Estimates, from a fitted model

ML-estimated Debye temperature Θ_D [K]
NiSi4 552
IrPrGe3 292
TiRb2As4O13 376
K2NaP7 (P21/c) 247
Zr2P0.83Ga0.17C 526
LaTeBiSeO 187
Nb2.51Ni10.49 404
FeAl12Zr2Gd4 402
Be22Ru (Fd-3m) 1051
Er6Co7Si16 427
Er0.99Ca0.01CoS3 326
Ce3Zr22 236
Rh6W6C 381
Ce0.9Nd0.1S2 307
Ta0.9B0.1 278
Nb0.9Hf0.1 243
Na0.62Ca0.38Cu3Ru4O12 529
Bi1.8Zn0.2Pd 152
FeGd2SO6 370
Ti0.6Sn0.4O2 664
EuAgGe 217
ZnLaRbTe3 147
BiAgCe (P63mc) 181
Pb2Ru3Ti (P6/mmm) 265
Te2GaI (Pmma) 151
Cu6Ce2P5 323
NbRu6Ge6 397
In2VSe4 182
PrSn0.02In0.98Ru4 226
K9GeSb3Se14 156
La3Mn2P3Pt2 249
Tl0.02Na0.98InS2 (R-3m) 302